Estimates for ideal, clean interfaces

Q: What does surrogate r²SCAN+rVV10 give for tetragonal NbIr(101) deposited on hexagonal Na3As(0001) (remark: this method failed a lab check: work of separation)?
A: The W_sep is 1.28 J/m^2.

Q: What does surrogate r²SCAN+rVV10 give for tetragonal CuMnAs(100) deposited on hexagonal Ho(10-11)?
A: The W_sep is 2.81 J/m^2.

Task: estimate the surrogate r²SCAN+rVV10 result for cubic GeTe(100) deposited on trigonal Hf2N2S(0001).
Answer: W_sep 0.69 J/m^2

Q: What does surrogate r²SCAN+rVV10 give for hexagonal Pd2Si(0001) deposited on 4H SiC(0001)A (remark: this method failed a lab check: work of separation)?
A: The W_sep is 4.12 J/m^2.

Task: estimate the surrogate r²SCAN+rVV10 result for rhombohedral Bi2Te3(0001) deposited on trigonal Nd2O3(0001).
Answer: W_sep 0.29 J/m^2

Q: What does surrogate r²SCAN+rVV10 give for P-62m SrAs(10-10) on Fm-3m CaSe(100)?
A: The W_sep is 0.72 J/m^2.

Task: estimate the surrogate r²SCAN+rVV10 result for cubic PrHg(110) deposited on rhombohedral MgTiO3(01-12) (remark: this method failed a lab check: work of separation).
Answer: W_sep 1.24 J/m^2

Task: estimate the surrogate r²SCAN+rVV10 result for tetragonal TaRu(101) deposited on hexagonal GaS(0001) (remark: this method failed a lab check: work of separation).
Answer: W_sep 0.94 J/m^2

Q: What does surrogate r²SCAN+rVV10 give for Au(001) in contact with polar orthorhombic hafnia-structured HfO2(210) (remark: this method failed a lab check: a work of adhesion's change between two substrates)?
A: The W_sep is 0.96 J/m^2.

Q: What does surrogate r²SCAN+rVV10 give for tetragonal Ta5Si3(101) deposited on tetragonal W5Si3(101)?
A: The W_sep is 5.36 J/m^2.

Q: What does surrogate r²SCAN+rVV10 give for tetragonal Nb3Si2(110) deposited on cubic Tl2PtCl6(110) (remark: this method failed a lab check: work of separation)?
A: The W_sep is 2.28 J/m^2.

Task: estimate the surrogate r²SCAN+rVV10 result for R-3c Ni3C(01-12) on P63/mmc Cr2AlC(0001).
Answer: W_sep 4.8 J/m^2

Q: What does surrogate r²SCAN+rVV10 give for orthorhombic V3B4(112) deposited on hexagonal Ti3AlC2(0001)?
A: The W_sep is 5.06 J/m^2.

Q: What does surrogate r²SCAN+rVV10 give for orthorhombic IrSi(101) deposited on hexagonal Pd2Si(10-10)?
A: The W_sep is 3.26 J/m^2.

Task: estimate the surrogate r²SCAN+rVV10 result for orthorhombic ZrTe5(010) deposited on hexagonal PtSn(10-11).
Answer: W_sep 1.02 J/m^2

Task: estimate the surrogate r²SCAN+rVV10 result for rhombohedral Ti2O3(0001) deposited on cubic LaN(100) (remark: this method failed a lab check: work of separation).
Answer: W_sep 2.23 J/m^2

Task: estimate the surrogate r²SCAN+rVV10 result for Im-3m Fe(100) on Fm-3m Co2MnSi(211).
Answer: W_sep 4.26 J/m^2

Q: What does surrogate r²SCAN+rVV10 give for cubic NbO(100) deposited on tetragonal Ga2Te5(121) (remark: this method failed a lab check: work of separation)?
A: The W_sep is 2.31 J/m^2.

Task: estimate the surrogate r²SCAN+rVV10 result for C2/m Ga2O3(100) on F-43m TiNiSn(100).
Answer: W_sep 0.89 J/m^2

Q: What does surrogate r²SCAN+rVV10 give for P-3m1 PtSe2(0001) on R-3c InF3(0001) (remark: this method failed a lab check: work of separation)?
A: The W_sep is 0.19 J/m^2.

Q: What does surrogate r²SCAN+rVV10 give for trigonal Ta2C(0001) deposited on tetragonal Cu2CdSiTe4(103) (remark: this method failed a lab check: work of separation)?
A: The W_sep is 2.63 J/m^2.

Q: What does surrogate r²SCAN+rVV10 give for Pm-3m PdCu3(110) on P43212 ZnP2(001) (remark: this method failed a lab check: work of separation)?
A: The W_sep is 2.19 J/m^2.

Task: estimate the surrogate r²SCAN+rVV10 result for Pm-3m LuPd(110) on P4/mmm TaRu(111).
Answer: W_sep 3.56 J/m^2

Task: estimate the surrogate r²SCAN+rVV10 result for cubic YN(100) deposited on cubic SrCl2(111).
Answer: W_sep 0.23 J/m^2